Mg2HgZn2S5 (magnesium mercury zinc sulfide) in C2, (11-1) surface plane
functional: ML-r²SCAN+rVV10
VBM depth below vacuum: 6.45 eV

CuAs2O6 (001) in P-1
functional: ML-r²SCAN+U+rVV10
VBM depth below vacuum: 8.46 eV

ZnIn2GeN4 in Pmn21, (010) surface
functional: ML-DFT-r2SCAN
VBM depth below vacuum: 5.25 eV

CsKCu2TeS (111) in Pmmn
functional: ML-DFT-r2SCAN
VBM depth below vacuum: 3.61 eV

Bi2S3 (bismuth sulfide) in Pnma, (100) surface plane
functional: ML-r²SCAN+D4
VBM depth below vacuum: 5.79 eV

La4ThSe4S4 (102) in I-4
functional: ML-r²SCAN+rVV10
VBM depth below vacuum: 5.36 eV

Be2Al2GaBO8 (111) in Pc
functional: ML-DFT-r2SCAN
VBM depth below vacuum: 6.75 eV

In2O3 (indium oxide) in Ia-3, (111) surface plane
functional: ML-r²SCAN+rVV10
VBM depth below vacuum: 6.50 eV

Na3Tl2In3Ag3I11 (100) in Pca21
functional: ML-r²SCAN+rVV10
VBM depth below vacuum: 5.32 eV

NbVS6 (niobium vanadium sulfide) in Pm, (001) surface plane
functional: ML-r²SCAN+rVV10
VBM depth below vacuum: 5.25 eV

ZnMoO4 (zinc molybdenum oxide) in C2/m, (001) surface plane
functional: ML-r²SCAN+U+rVV10
VBM depth below vacuum: 7.78 eV

La35YMo6O72 (lanthanum yttrium molybdenum oxide) in P1, (001) surface plane
functional: ML-DFT-PBEsol
VBM depth below vacuum: 4.94 eV

Ba2Bi2O7 (barium bismuth oxide) in Imma, (110) surface plane
functional: ML-r²SCAN+U
VBM depth below vacuum: 5.58 eV

NaCrSnO4 (sodium chromium tin oxide) in Pmc21, (010) surface plane
functional: ML-r²SCAN+U
VBM depth below vacuum: 5.11 eV

MgZnTi2S6 (magnesium zinc titanium sulfide) in P-31c, (0001) surface plane
functional: ML-r²SCAN+rVV10
VBM depth below vacuum: 6.39 eV

C4H10CoKN2O7 in P2/c, (11-1) surface
functional: ML-r²SCAN+U+rVV10
VBM depth below vacuum: 5.35 eV